Properties predicted by machine learning for real and hypothetical materials (not first-principles results)

ML-r2SCAN run on Sr2SnO4 (space group P42/ncm) finished: optical dielectric constant = 3.61